| crystal | symmetry | case | functional | remark | result |
|---|---|---|---|---|---|
| Mg2Sc3VS8 | R-3m | - | ML-r2SCAN+rVV10 | without LO-TO splitting | highest phonon wavenumber at q = 0 (without LO–TO splitting) 385 cm⁻¹ |
| Ba3B2 | I4/mmm | neutral B vacancy (V_B), B-rich limit | ML-r²SCAN | - | E_f 1.53 eV |